Surrogate-model predictions

monoclinic HfO2, one S atom in place of a host O atom as a nearest neighbour of Be at a site normally held by Hf
functional: surrogate HSE06
pair binding energy for a Fermi level at the host's own trapped hole's level: 3.61 eV

theta-Al2O3 (C2/m), nearest-neighbour pair of one Se atom in place of a host O atom and Mg occupying one Al site
functional: estimated HSE06
binding energy (positive if they attract) (Fermi level at mid-gap): 0.09 eV

diamond cubic Si, Te on Si's site next to interstitial Fe
functional: estimated HSE06
pair binding energy for a Fermi level at mid-gap: -0.02 eV

4H-SiC, interstitial Ni beside Sb on the C site
functional: ML-predicted HSE06
remark: shallow levels aren't counted
ε(+2/+1) above the valence band maximum: 0.63 eV

quartz (SiO2) (P3221), F on O's site next to interstitial Na
functional: ML-predicted HSE06
fixed-charge binding energy for F_O(-1) + Na_i(-1) → F_O–Na_i(-2): 0.1 eV

2H-AlN, arsenic in place of one nitrogen atom paired with yttrium in place of one aluminum atom
functional: ML-predicted HSE06
pair binding energy at total charge +1: 0.15 eV

beta-Si3N4, Al_Si-Zn_Si pair
functional: ML-HSE06
complex binding energy for total charge -2: -0.32 eV